These calculated values have been blurred a little, so none is exact.

Property: segregation energy relative to bulk germanium; system: Te_Ge at the GaAs/Ge(001) heterointerface (sheet concentration of 1.55×10¹⁴ atoms/cm²); approximate HSE06 value: -0.3 eV.
This section concerns a substitutional Sb impurity (As or P site) at the In0.5Ga0.5P/GaAs(001) interface (sheet concentration of 1.56×10¹⁴ atoms/cm²), whose E(solute at interface) − E(solute in bulk In0.5Ga0.5P) in approximate r2SCAN is about -0.1 eV.
For a substitutional Zn impurity (Ga or In site) at the In0.25Ga0.75N/GaN(0001) interface (sheet concentration of 2.85×10¹⁴ atoms/cm²), approximate r2SCAN gives the E(solute at interface) − E(solute in bulk GaN) as about -0.08 eV.
In the case of B in place of Ge or Si at the interface of Si0.5Ge0.5 on Si(110) (1.19×10¹⁴ per cm²) (remark: the alloy is an ordered stand-in), the E(solute at interface) − E(solute in bulk Si0.5Ge0.5) from approximate HSE06 is about 0.07 eV.
Based on approximate r2SCAN, the segregation energy relative to bulk germanium for Sn_Ge at the GaAs/Ge(110) heterointerface (sheet concentration of 1.46×10¹⁴ atoms/cm²) is estimated at -0.05 eV.
The approximate r2SCAN number for the E(solute at interface) − E(solute in bulk Si0.25Ge0.75) of interstitial Br at the Ge/Si0.25Ge0.75(001) interface (sheet concentration of 0.79×10¹⁴ atoms/cm²) (remark: the alloy is an ordered stand-in) is -0.02 eV.
For a substitutional Al impurity (Ge or Si site) at the Ge-on-Si(110) interface (sheet concentration of 1.59×10¹⁴ atoms/cm²), the approximate HSE06 segregation energy relative to bulk silicon is -0.58 eV.
If approximate r2SCAN is used for Se in place of As at the interface of In0.25Ga0.75As on GaAs(001) (0.78×10¹⁴ per cm²), the resulting E(solute at interface) − E(solute in bulk In0.25Ga0.75As) is 0.1 eV.
For a substitutional N impurity (As or P site) at the In0.5Ga0.5P/GaAs(001) interface (sheet concentration of 1.56×10¹⁴ atoms/cm²), the E(solute at interface) − E(solute in bulk GaAs) expected from approximate r2SCAN is about -0.23 eV.
With exchange and correlation described by approximate HSE06, the E(solute at interface) − E(solute in bulk Si0.25Ge0.75) for Ge on (001)-oriented Si0.25Ge0.75 with In occupying Ge or Si lattice sites at the interface (sheet concentration of 1.59×10¹⁴ atoms/cm²) (remark: the alloy is an ordered stand-in) is about -0.10 eV.
For the segregation energy relative to bulk germanium for F as an interstitial at the interface of GaAs on Ge(110) (1.46×10¹⁴ per cm²), the approximate r2SCAN value is about -0.34 eV.
In the approximate r2SCAN description of a substitutional Te impurity (Ge or Si site) at the Ge-on-Si(110) interface (sheet concentration of 1.59×10¹⁴ atoms/cm²), the segregation energy relative to bulk silicon is -0.12 eV.
The approximate HSE06 prediction for the E(solute at interface) − E(solute in bulk In0.5Al0.5As) of P in place of As at the interface of In0.5Al0.5As on In0.5Ga0.5As(001) (1.44×10¹⁴ per cm²) is 0.1 eV.
Next is a substitutional Be impurity (Ga or In site) at the In0.5Ga0.5As/InP(001) interface (sheet concentration of 1.43×10¹⁴ atoms/cm²), where approximate HSE06 puts the E(solute at interface) − E(solute in bulk InP) at -0.27 eV.
